Properties predicted by machine learning for materials that may not exist (not calculations).

ML-r2SCAN+rVV10 run on ordered Cs2KRb0.5Li1.5AgCl6 in P4mm, No. 99 finished: electron effective mass = 0.52 m_e
ML-r2SCAN+rVV10 run on Cs8OCl3F3 in R-3m, No. 166 finished: electron effective mass = 0.50 m_e
ML-r2SCAN+rVV10 run on Fr2Zr(BO3)2 in P1, No. 1 finished: electron effective mass = 0.64 m_e
ML-r2SCAN run on Ba2TlReO6 in Fm-3m, No. 225 finished: electron effective mass = 1.53 m_e
ML-r2SCAN run on CaBeF4 in Pnma, No. 62 finished: electron effective mass = 0.61 m_e
ML-r2SCAN+rVV10 run on Ni11H14Br3NO3 in P2_1, No. 4 finished: electron effective mass = 7.8 m_e
ML-r2SCAN+rVV10 run on Bi3TeCl7 in P3m1, No. 156 finished: electron effective mass = 0.58 m_e
ML-r2SCAN run on LaHfBeN3 in P21/m finished: electron effective mass = 0.45 m_e
ML-r2SCAN+rVV10 run on C9H5ClN2O2 in P-1, No. 2 finished: electron effective mass = 6.3 m_e
ML-r2SCAN+rVV10, without spin-orbit coupling, over all directions run on Zn5O6 in P2_1/c, No. 14 finished: electron effective mass = 0.35 m_e
ML-r2SCAN run on KCuU2V2O12 in Pc, No. 7 finished: electron effective mass = 15.7 m_e
ML-r2SCAN+rVV10 run on ordered CdSb0.25P0.75 in P2_1, No. 4 finished: electron effective mass = 0.211 m_e
ML-r2SCAN+U run on Pb2OsO6 in P2_1/c, No. 14 finished: electron effective mass = 1.61 m_e
ML-HSE06+SOC run on Ga5Fe5Te2P6Se2S2 in P2_1/c, No. 14 finished: electron effective mass = 1.65 m_e
ML-r2SCAN+rVV10 run on Be(SCN)2 in P-4m2, No. 115 finished: electron effective mass = 0.93 m_e
ML-r2SCAN run on Cs3Ca7Cl2F15 in Cmmm, No. 65 finished: electron effective mass = 0.59 m_e
ML-r2SCAN+rVV10 run on AlGaS3 in Pmn2_1, No. 31 finished: electron effective mass = 0.53 m_e
ML-r2SCAN+rVV10 run on AgNiCo3O8 in C2/m, No. 12 finished: electron effective mass = 2.75 m_e
ML-r2SCAN+U run on Ba5Gd2V4O18 in Pnma, No. 62 finished: electron effective mass = 8.4 m_e
ML-r2SCAN run on Sr3BiAlO6 in P2_1/c, No. 14 finished: electron effective mass = 1.16 m_e
ML-r2SCAN run on YC6N9 in Cmcm finished: electron effective mass = 1.24 m_e
ML-r2SCAN+rVV10 run on BiBS3 in Cm finished: electron effective mass = 0.53 m_e
ML-r2SCAN+rVV10 run on Sn4SeS3 in Pm finished: electron effective mass = 0.30 m_e
ML-r2SCAN run on LaBiTc2O10 in Pc, No. 7 finished: electron effective mass = 4.8 m_e
ML-r2SCAN+rVV10 run on Ra2PrInTe5 in Cmc2_1, No. 36 finished: electron effective mass = 0.229 m_e
ML-r2SCAN+rVV10 run on Ba2Ce2Sn2TeS6 in P2, No. 3 finished: electron effective mass = 1.62 m_e
ML-r2SCAN+rVV10 run on RbAgCl4 in C2/c, No. 15 finished: electron effective mass = 3.2 m_e
ML-r2SCAN+rVV10 run on Ca2LaTaSe6 in Fm-3m finished: electron effective mass = 0.39 m_e
ML-r2SCAN+rVV10 run on NaLa6FeI12 in R-3, No. 148 finished: electron effective mass = 6.3 m_e
ML-r2SCAN run on KEu(SO4)2 in P-1, No. 2 finished: electron effective mass = 21.8 m_e
ML-r2SCAN run on Cs2CaCr2O8 in R-3m, No. 166 finished: electron effective mass = 4.3 m_e
ML-r2SCAN+rVV10 run on Sr4PSe2Cl in I4/mmm, No. 139 finished: electron effective mass = 0.40 m_e